Neural-network predictions for known or invented materials (not first-principles results):

ML-r2SCAN gives the Hf8V3FeW12 (11-23) surface (space group R-3m, no. 166) a surface formation energy of 3.10 J m-2. ML-r2SCAN predicts that the LaCo (0001) surface (space group R-3m, no. 166) has a surface formation energy of 0.45 J m-2. ML-r2SCAN gives the ReFeSi (113) surface (space group Ama2, no. 40) a surface formation energy of 2.38 J m-2. ML-r2SCAN predicts that the (001) surface of Nb3FeC (space group Cmcm) has a surface formation energy of 2.72 J m-2.